Approximate values from a learned model

[an ML model of the study of adsorption in HSE06 (starting from r2SCAN's structures)] Cs3KLi2(PO4)2 (P1), (100) surface: HSE06-calculated hydrogen adsorption energy ΔE_H = 0.9 eV
[an ML model of the study of adsorption in HSE06+D4 (starting from r2SCAN+rVV10's structures)] C1 Ge7 O32 Si8 (I4/mcm, No. 140), (0 0 1) face: H adsorption energy (HSE06+D4) = -0.8 eV
[an ML model of the study of adsorption in HSE06 (starting from r2SCAN+D4's structures)] Fe1 Ge5 Rh6 (P2/m, No. 10), (0 0 1) face: energy of adsorption of CO from the Heyd–Scuseria–Ernzerhof (HSE06) functional = -1.4 eV
[ML-RPBE] Ti2Co9Cu (R3m), (11-20) surface: S adsorption energy (RPBE) = -2.5 eV
[ML-DFT (r2SCAN)] Sc2SiAs (R-3m), (10-14) surface: DFT-r2SCAN adsorption energy of atomic chlorine = -1.7 eV
[an ML model of the study of adsorption in HSE06 (starting from r2SCAN's structures)] Ba2Zn2Sb2O (P63/mmc), (10-10) surface: HSE06-calculated fluorine adsorption energy ΔE_F = -1.1 eV
[an ML model of the study of adsorption in HSE06+D4 (starting from r2SCAN's structures)] Ca3 Mo2 O9 (P21/m, No. 11), (0 0 1) face: CO adsorption energy (HSE06+D4) = -0.4 eV
[ML-DFT (r2SCAN)] Fe3 Mo3 N1 (Fd-3m, No. 227), (1 0 0) face: DFT-r2SCAN adsorption energy of atomic sulfur = -3.1 eV
[ML-RPBE] MgS (magnesium monosulfide) (P63mc, No. 186), (11-20) face: S adsorption energy (RPBE) = 0.7 eV
[ML-RPBE] Li1 Mg1 Pd1 Si1 (F-43m, No. 216), (1 1 0) face: ΔE_ads(OH) at the RPBE level = -1.2 eV
[ML-DFT (r2SCAN)] GaAs (gallium monoarsenide) (F-43m, No. 216), (1 1 0) face: DFT-r2SCAN adsorption energy of atomic hydrogen = 0.7 eV
[ML-DFT (r2SCAN)] Ba1 Bi1 Cu1 (P63/mmc, No. 194), (10-12) face: DFT-r2SCAN adsorption energy of atomic hydrogen = -0.5 eV
[ML-DFT (r2SCAN)] RbNbO3 (rubidium niobate) (Amm2, No. 38), (1 0 1) face: DFT-r2SCAN adsorption energy of atomic chlorine = -0.1 eV
[ML-DFT (r2SCAN)] Bi3 Cu2 (Cmmm, No. 65), (0 1 0) face: DFT-r2SCAN NH3 adsorption energy = -0.3 eV
[ML-DFT (r2SCAN)] Al2 Ge2 Mg1 (P-3m1, No. 164), (10-11) face: DFT-r2SCAN adsorption energy of atomic hydrogen = 0.2 eV
[ML-DFT (r2SCAN)] Mg2 Sr1 (Fd-3m, No. 227), (1 1 1) face: DFT-r2SCAN adsorption energy of atomic hydrogen = -0.6 eV
[ML-RPBE] Ru (P63/mmc), (11-20) surface: N adsorption energy (RPBE) = -0.9 eV
[ML-DFT (r2SCAN)] NbFeP2 (Pnma), (013) surface: DFT-r2SCAN CO adsorption energy = -1.6 eV
[ML-RPBE] CuHf4N5 (Immm), (110) surface: O adsorption energy (RPBE) = -0.7 eV
[an ML model of the study of adsorption in HSE06 (starting from r2SCAN+rVV10's structures)] Al2 Ba1 Ca2 Si2 (Immm, No. 71), (0 0 1) face: energy of adsorption of CO from the Heyd–Scuseria–Ernzerhof (HSE06) functional = -0.8 eV
[ML-RPBE] ScNi4Zn (F-43m), (111) surface: H adsorption energy (RPBE) = -0.7 eV
[an ML model of the study of adsorption in HSE06+D4 (starting from r2SCAN+rVV10's structures)] P3 Te1 U2 (P4mm, No. 99), (0 0 1) face: CO adsorption energy (HSE06+D4) = -0.4 eV
[an ML model of the study of adsorption in HSE06 (starting from r2SCAN's structures)] ordered K1.5Na4.5MoP4 (I41/a, No. 88), (0 0 1) face: energy of adsorption of CO from the Heyd–Scuseria–Ernzerhof (HSE06) functional = -0.5 eV
[an ML model of the study of adsorption in HSE06 (starting from r2SCAN's structures)] La7Mn3CoC4 (P-6m2), (10-10) surface: HSE06-calculated hydrogen adsorption energy ΔE_H = -1.0 eV